| compound | symmetry | case | method | remark | result |
|---|---|---|---|---|---|
| Eu2Ti3Si4 | Cmce | (130) surface | ML-r²SCAN | - | surface energy σ 1.40 J m⁻² |
| NiCaP2O7 | P21/c, No. 14 | - | ML-r²SCAN | - | shear modulus 47.6 GPa |
| PbS | Cmcm, No. 63 | (131) slab, from the bulk band edges | ML-r²SCAN+rVV10 | - | ionization potential (IP) 4.96 eV |
| ZrRaO3 | Pm-3m, No. 221 | oxygen diffusion via vacancies, ion charge: -2, path: the easiest | ML-r²SCAN on a learned potential's paths | - | migration energy ΔE_m 0.76 eV |
| HgGd2O4 | I4/mmm, No. 139 | (211) slab | ML-r²SCAN+U | - | surface energy σ 0.76 J m⁻² |
| ZrZn2 on ZnS(110) | - | - | ML-r²SCAN with HSE06 band edges | this method failed a lab check | φ_Bn 1.24 eV |
| BiLi2O3 | C2/m, No. 12 | - | ML-r²SCAN+U | - | incompressibility 82 GPa |
| β-In0.25Ga1.75O3/β-Al0.75In0.5Ga0.75O3 on β-Al0.25Ga1.75O3(−201) | - | - | an ML model of a dielectric-dependent hybrid with spin–orbit coupling | this method failed a lab check | VBO (first layer − the second layer) -0.16 eV |
| Sr2Ge2Se5 | P21/c, No. 14 | phosphorus substituting for selenium, under the most favorable growth conditions for the defect | ML-r²SCAN+rVV10 with HSE06 band edges | further charges may be stable | formation energy for E_F in the middle of the band gap 1.01 eV |
| Cd3Mg2Se5 | I-4m2, No. 119 | germanium substituting for selenium | an ML model of the study of a defect (r²SCAN+rVV10, against HSE06's band edges, with one trapped carrier's self-interaction removed) | further charges may be stable | defect formation energy at mid-gap under the most favorable growth conditions 2.40 eV |
| ScP/AlGaAs2(001) contact | - | - | ML-r²SCAN with HSE06 band edges | this method failed a lab check | φ_Bn 0.97 eV |
| BaSr2Zn4 | Immm | - | ML-r²SCAN | - | E_form -0.19 eV/atom |
| amorphous S33W27In22Si18 oxide | - | - | ML-r²SCAN+rVV10 | a learned potential made the glass | Young's modulus (Y) 43.9 GPa |
| Ru3Cu3CaLiO12 | R-3, No. 148 | - | ML-r²SCAN+U | - | E_form -1.33 eV/atom |
| Cu3Pt7 | R-3m, No. 166 | - | ML-PBEsol | - | incompressibility 256 GPa |
| Cd4HgF10 | R-3, No. 148 | - | ML-r²SCAN | - | ε(0) 9.4 |